Neural-network predictions (not simulated directly).

amorphous Sn84Ca16 oxide / ML-r2SCAN+rVV10 (remark: a learned potential made the glass) / Young's modulus E 116 GPa
Zr3Sr gate on hafnium oxide, interfacial oxygen 2 nm⁻² / ML-r2SCAN (remark: a learned potential made the glass) / work of adhesion W_ad for rigid separation 3.2 J/m^2